All results below come from a machine-learned surrogate that estimates what the named method would give; none is a calculation or measurement. Some random noise has been added.

Note on an extra F atom between lattice sites at the Ge(110) face beneath a layer of Os (remark: an idealized interface): minimum segregation energy (interface minus semiconductor interior, at the most favourable site) with ML-estimated r2SCAN is about -0.8 eV.
The table lists the ML-estimated r2SCAN interfacial dopant segregation energy for the Ag/Ge(110) heterointerface hosting one Al atom in place of a host Ge atom (remark: an idealized interface) as -0.43 eV.
The ML-estimated r2SCAN data give the solute segregation energy (energy with the dopant at its preferred interface site less that with it in the semiconductor) for the amorphous In0.8Nb0.2O1.7/Si(001) heterointerface hosting an extra Cu atom between lattice sites (remark: an idealized interface; a learned potential made the glass) as about 0.13 eV.
For a complex of one vacancy and four C on adjoining lattice sites in silicon after capturing a single W interstitial (remark: all defects neutral), the interstitial trapping energy at the ML-estimated HSE06 level of theory is 2.9 eV.
Turning to interstitial Sc at the buried interface of PdTe (relaxed from COD 1538227)-covered Si(111) (remark: an idealized interface), the ML-estimated r2SCAN bulk-to-interface transfer energy (dopant energy at the best interface site minus that in the semiconductor) amounts to -3.1 eV.
The ML-estimated r2SCAN segregation energy (best interface site versus semiconductor bulk, negative values favour pile-up) for PdIn on Ge(001) with interstitial F at the interface (remark: an idealized interface) is -1.2 eV.
The work of separation (relaxed separated slabs minus the joined interface, per unit area, with the impurity on its preferred side) for an overlayer of Rh(001) on SiO2(0001) (quartz structure) with Mg at an areal density of 11.7 nm^-2 at the buried interface (remark: not checked against measurements), according to ML-estimated r2SCAN, is about 0.0 J/m².
[ML-estimated HSE06] The pair binding strength (energy by which the neutral pair lies below its separate neutral constituents) for Pt at a site normally held by Ga as a nearest neighbour of the Co interstitial in zinc-blende GaAs is 0.9 eV.
In the case of a complex of Zn occupying one Ge site and the Na_Ge substitutional defect at nearest-neighbour separation in SiGe (F-43m), the neutral-pair binding energy (positive when the pair is more stable than its separate neutral parts) from ML-estimated HSE06 is 1.12 eV.
For the first-neighbour pair formed by substitutional Be on the Cd site and an empty Te lattice site in zinc-blende CdTe, the ML-estimated HSE06 pairing energy (isolated neutral defects minus neutral pair, positive if bound) is about 0.6 eV.
We report the ML-estimated HSE06 defect binding energy (pair and separate parts all uncharged, positive means bound) for an interstitial Ni atom next to Bi substituting for C in diamond as 1.56 eV.
According to ML-estimated r2SCAN, the segregation energy (minimum dopant energy over interface sites minus its energy within the semiconductor) for ZrCr2 on Si(001) with the Sc interstitial at the interface (remark: an idealized interface) equals -2.5 eV.
Modelling interstitial Mn sitting between the RuZn3 film and the Si(001) surface (remark: an idealized interface) with ML-estimated r2SCAN, one finds that the segregation energy (energy change on moving the dopant from inside the semiconductor to its most stable interface site) is about -2.14 eV.
The relaxed separation energy per unit area obtained with ML-estimated r2SCAN+rVV10 for polar orthorhombic hafnia-type ZrO2(210) coated with Mo(110), with 0.89 ML of Al at the boundary (remark: this method failed a lab check: a work of adhesion's change between two substrates) is about 1.5 J/m².
Method: ML-estimated HSE06; property: defect-pair binding energy; structure: the first-neighbour pair formed by the Ru interstitial and substitutional Co on the Sr site in tetragonal SrTiO3 (remark: all defects neutral); value: about 2.8 eV.
The entry for the 1NN complex of one Co atom in an interstitial position with substitutional Sc on the Ti site in anatase TiO2 records the ML-estimated HSE06 neutral binding energy (referenced to the two isolated neutral defects, positive if pairing is favoured) as about 3.4 eV.
Our ML-estimated r2SCAN+rVV10 estimate of the work of separation (relaxed separated slabs minus the joined interface, per unit area, with the impurity on its preferred side) for the Ag(111)/FeB-type HfSi(111) interface after the addition of 3/4 ML of F (remark: this method has passed no lab check, and failed one on pairs that react) is about 0.6 J/m².
Applied to Nb on the Ge sublattice and the C_i defect on neighbouring sites in germanium, ML-estimated HSE06 gives the binding energy (separated minus paired, all defects neutral) as 2.8 eV.
